* platinum palladium boride Pt<sub>4</sub>Pd<sub>2</sub>B<sub>3</sub> (space group Amm2, no. 38): ML-r2SCAN smallest principal Drude plasma energy ħω_p 3.78 eV